Estimates, from a fitted model

Columns: ML-estimated work function [electron-volts]; ML-estimated coefficient of thermal conductivity [W/(m K)]; ML-estimated average atomic volume [Å³]
Cu5Ni, 4.7 199 11.6
Lu1.734Tm0.306Se3, 4.3 1.62 26
GeO [Pnma, #62], 5.5 5.1 15.0
SrZnTeF, 4.3 1.64 22
Na2PtCl6, 5.8 1.19 24
RbPbCl3, 4.6 0.474 32
N4H10 [P21/c, #14], 4.9 3.25 7.9
TlH2C2S2N2Cl, 4.8 1.00 17.0
FeTlO2 [R-3m, #166], 4.6 3.53 15.4
Cs3Ag11S16 [Imma], 4.5 0.483 24
CsFe2Bi2, 2.1 1.50 29
Cs2SeI6, 5.0 0.416 43
Nd0.5Sr0.5B6, 2.7 36.9 9.9
Nb0.01Ta0.99B1.92, 4.7 75 8.9
Ti0.04Ta0.96C, 4.1 46.7 11.0
PrPt3, 4.0 20.4 17.7
GaO, 5.1 20.1 14.7
Ta0.95Ti0.05C0.994, 4.1 44.3 11.0
Fe0.1Ru0.9 [Fm-3m, #225], 5.0 57 13.5
CrSbS4, 4.8 2.43 20
MgFeGaO4, 4.9 8.0 10.5
Bi1.92In0.08Te1.85Se1.15, 5.1 0.71 32
TiNi2, 4.6 14.5 12.4
Sn0.9726Hf0.0098S, 4.4 1.37 24
Sr3Ni3Ge2C, 2.8 3.07 21
K4Ge2Te5, 4.1 0.74 37
RhBr2S6, 5.3 3.12 24
RbSnCl3, 4.6 0.65 32
AgB2, 4.5 54 10.0
La3Ge [Pm-3m, #221], 2.8 8.0 31
Hf11Al10, 3.9 21.9 18.9
La0.42Ca0.58B6, 2.7 35.3 9.8